# Output of a DFT surrogate for possibly hypothetical materials (not first-principles results)

[an ML model of a dielectric-dependent hybrid with spin–orbit coupling] β-Al1.25In0.5Ga0.25O3/β-Al0.25In0.25Ga1.5O3 interface, strained to β-In0.5Ga1.5O3 (010) (remark: this method failed a lab check): electron barrier from the first layer into the second = -0.45 eV
[ML-PBE0] Cs31Ti8O31 [P1]: electronic permittivity = 3.02
[ML-HSE06] tetragonal Cd2GeSiAs4 [No. 82], Al-for-Si substitution (Al_Si) (remark: further charges may be stable): transition level above valence band (0/-1) = 0.02 eV
[ML-r2SCAN] rhombohedral Na4CeNp3S8 [No. 166] (remark: without LO-TO splitting): highest zone-center phonon = 276 cm-1
[ML-r2SCAN+rVV10] a-Ga12Ge12Te64Se12 (remark: a learned potential made the glass): density = 5.32 g/cm³
[ML-r2SCAN] hexagonal lanthanum (La) [No. 194], dilute Cu impurity: heat of solution from its element = 0.44 eV
[ML-r2SCAN+rVV10] Li2ZrI6 [R-3]: hole mass = 1.07 m_e
[ML-r2SCAN+rVV10] orthorhombic Cs2HfO3 [No. 63], (100) slab: ionization potential = 3.40 eV